* rhombohedral CaNiCu<sub>2</sub> (R3m, no. 160): ML-r²SCAN bulk resistivity × electron mean free path 12 ×10⁻¹⁶ Ω m²